| Compound | Space group | Case | Theory | Defect formation energy E_form of a closely spaced antisite pair [eV] |
|---|---|---|---|---|
| NbWB3 | Cmcm | W_Nb + Nb_W antisite pair, charge: 0 | ML-r²SCAN | 0.40 |